Output of a DFT surrogate for known or invented materials:

With ML-r2SCAN+rVV10 with HSE06 band edges, we obtain for an orthorhombic hafnium disilicide (010) contact to hexagonal beryllium oxide (10-10) (remark: this method failed a lab check) an Ec − EF at the interface of 4.4 eV. Calculations on a hexagonal Ta5N6 (0001) contact to tetragonal K2MgH4 (001) with ML-r2SCAN+rVV10 with HSE06 band edges (remark: this method failed a lab check) yield an Ec − EF at the interface of 0.8 eV. Calculations on a hexagonal nickel arsenide (10-10) contact to hexagonal SrP (10-10) with ML-r2SCAN+rVV10 with HSE06 band edges (remark: this method failed a lab check) yield an Ec − EF at the interface of 0.5 eV. With ML-r2SCAN+rVV10 with HSE06 band edges, we obtain for P42/mnm RuO2(101) on Pnma InSbS3(001) (remark: this method failed a lab check) an Ec − EF at the interface of 0.7 eV. Calculations on a cubic vanadium nitride (100) contact to orthorhombic AlGaN2 (100) [wurtzite (11-20)] with ML-r2SCAN+rVV10 with HSE06 band edges (remark: this method failed a lab check) yield an Ec − EF at the interface of 1.9 eV. With ML-r2SCAN+rVV10 with HSE06 band edges, we obtain for a cubic niobium nitride (100) contact to trigonal tin disulfide (0001) (remark: this method failed a lab check) an Ec − EF at the interface of 0.4 eV. With ML-r2SCAN+rVV10 with HSE06 band edges, we obtain for P21/m HfTe3(001) on R-3m NaHoS2(10-14) (remark: this method failed a lab check; 4f levels left out) an Ec − EF at the interface of 2.5 eV. With ML-r2SCAN+rVV10 with HSE06 band edges, we obtain for Pnma NiGe(001) on I4/mmm Sm2O2Te(102) (remark: this method failed a lab check; 4f levels left out) an Ec − EF at the interface of 1.0 eV. Calculations on Cmcm YGe(001) on P63/m Si3N4(0001) with ML-r2SCAN+rVV10 with HSE06 band edges (remark: this method failed a lab check) yield an Ec − EF at the interface of 3.9 eV. With ML-r2SCAN+rVV10 with HSE06 band edges, we obtain for Fm-3m Ag(110) on I222 Ag2BaSnS4(001) (remark: this method failed a lab check) an Ec − EF at the interface of 0.7 eV. Calculations on Fm-3m Al(100) on R-3m Sr3V2O8(0001) with ML-r2SCAN+rVV10 with HSE06 band edges (remark: this method failed a lab check) yield an Ec − EF at the interface of 1.0 eV. Calculations on P-6m2 LiPd(0001) on F-43m GaP(111)B with ML-r2SCAN+rVV10 with HSE06 band edges (remark: this method failed a lab check) yield an Ec − EF at the interface of 1.3 eV. With ML-r2SCAN+rVV10 with HSE06 band edges, we obtain for a hexagonal strontium (0001) contact to cubic lithium orthoniobate (100) (remark: this method failed a lab check) an Ec − EF at the interface of 0.5 eV. With ML-r2SCAN+rVV10 with HSE06 band edges, we obtain for a cubic cobalt monosilicide (110) contact to rhombohedral antimony telluride (0001) (remark: this method failed a lab check) an Ec − EF at the interface of -0.1 eV. With ML-r2SCAN+rVV10 with HSE06 band edges, we obtain for a tetragonal La2BiO2 (101) contact to cubic yttrium oxide (110) (remark: this method failed a lab check) an Ec − EF at the interface of 1.9 eV. Calculations on a monoclinic CuAl (10-1) contact to cubic Na3OCl (100), coincidence cell 4 with ML-r2SCAN+rVV10 with HSE06 band edges (remark: this method failed a lab check) yield an Ec − EF at the interface of 0.2 eV. With ML-r2SCAN+rVV10 with HSE06 band edges, we obtain for an orthorhombic copper monotelluride (001) contact to cubic xenon (100) (remark: this method failed a lab check) an Ec − EF at the interface of 3.7 eV. With ML-r2SCAN+rVV10 with HSE06 band edges, we obtain for a cubic copper (111) contact to trigonal GST (0001) (remark: this method failed a lab check) an Ec − EF at the interface of -0.1 eV. Calculations on a hexagonal terbium (0001) contact to cubic potassium oxide (111) with ML-r2SCAN+rVV10 with HSE06 band edges (remark: this method failed a lab check; 4f levels left out) yield an Ec − EF at the interface of 2.1 eV. Calculations on a tetragonal PdHg (101) contact to cubic boron arsenide (110) with ML-r2SCAN+rVV10 with HSE06 band edges (remark: this method failed a lab check) yield an Ec − EF at the interface of 1.4 eV. Calculations on a tetragonal Mo3B2 (201) contact to tetragonal copper aluminum disulfide (101) with ML-r2SCAN+rVV10 with HSE06 band edges (remark: this method failed a lab check) yield an Ec − EF at the interface of 1.6 eV. With ML-r2SCAN+rVV10 with HSE06 band edges, we obtain for a tetragonal titanium trialuminide (101) contact to monoclinic yttrium niobate (010) (remark: this method failed a lab check) an Ec − EF at the interface of 0.6 eV. Calculations on a hexagonal carbon (0001) contact to trigonal Ba5Nb4O15 (0001) with ML-r2SCAN+rVV10 with HSE06 band edges (remark: this method failed a lab check) yield an Ec − EF at the interface of 2.4 eV. Calculations on an orthorhombic Pd3B (001) contact to cubic dysprosium oxide (110) with ML-r2SCAN+rVV10 with HSE06 band edges (remark: this method failed a lab check; 4f levels left out) yield an Ec − EF at the interface of 2.4 eV. With ML-r2SCAN+rVV10 with HSE06 band edges, we obtain for a cubic aluminum (110) contact to cubic indium antimonide (110) (remark: this method failed a lab check) an Ec − EF at the interface of -0.2 eV. With ML-r2SCAN+rVV10 with HSE06 band edges, we obtain for P63/mmc Ti(10-10) on Pnma MoO3(100) (remark: this method failed a lab check) an Ec − EF at the interface of 0.1 eV. Calculations on Pm-3m LaZn(110) on P-43m Cu3VS4(110) with ML-r2SCAN+rVV10 with HSE06 band edges (remark: this method failed a lab check) yield an Ec − EF at the interface of 0.5 eV. With ML-r2SCAN+rVV10 with HSE06 band edges, we obtain for an orthorhombic Cu3Sn (001) contact to orthorhombic antimony selenide (100) (remark: this method failed a lab check) an Ec − EF at the interface of 0.4 eV. With ML-r2SCAN+rVV10 with HSE06 band edges, we obtain for a tetragonal Mn3Ga (001) contact to monoclinic alumina (100) (remark: this method failed a lab check) an Ec − EF at the interface of 1.8 eV. Calculations on an orthorhombic platinum silicide (011) contact to monoclinic arsenic telluride (001) with ML-r2SCAN+rVV10 with HSE06 band edges (remark: this method failed a lab check) yield an Ec − EF at the interface of 0.2 eV. With ML-r2SCAN+rVV10 with HSE06 band edges, we obtain for a cubic scandium monosulfide (100) contact to tetragonal lead tetrafluoride (001), coincidence cell 2 (remark: this method failed a lab check) an Ec − EF at the interface of -0.1 eV. Calculations on a cubic PrMg (110) contact to cubic strontium titanate (110), coincidence cell 2 with ML-r2SCAN+rVV10 with HSE06 band edges (remark: this method failed a lab check; 4f levels left out) yield an Ec − EF at the interface of 0.1 eV.